Machine-learning estimates, not calculations

α-quartz SiO2, Ge_Si-Li_i complex
functional: ML-estimated HSE06
neutral binding energy: 1.8 eV

monoclinic HfO2, tantalum replacing a hafnium atom next to a carbon atom at an interstitial site
functional: ML-estimated HSE06
charge-conserving binding energy for Ta_Hf(-1) + C_i(-2) → Ta_Hf–C_i(-3): 0.58 eV